Within ML-r2SCAN, RuMg$_{4}$ in No. 87 is found to have a colour CIELAB (L*) of 77.3. Au$_{2}$Rh$_{3}$Ca$_{8}$ in No. 65 was studied in ML-r2SCAN, where its colour CIELAB (L*) equals 81.3. SrCaCu2 in P-6m2 was studied in ML-r2SCAN, where its colour CIELAB (L*) equals 84.4. Within ML-r2SCAN, Ti3Ga5Co4Ge4Au6 in Cmme is found to have a colour CIELAB (L*) of 78.6. LiRh2As2 in P4/mbm was studied in ML-r2SCAN, where its colour CIELAB (L*) equals 74.0. Ba$_{2}$Sn$_{15}$Ge$_{2}$Ir$_{2}$ in No. 12 was studied in ML-r2SCAN, where its colour CIELAB (L*) equals 82.5. Pt$_{2}$Au$_{3}$Ge in No. 36 was studied in ML-r2SCAN, where its colour CIELAB (L*) equals 80.9. Within ML-r2SCAN, MnMgP in P-62m is found to have a colour CIELAB (L*) of 71.8.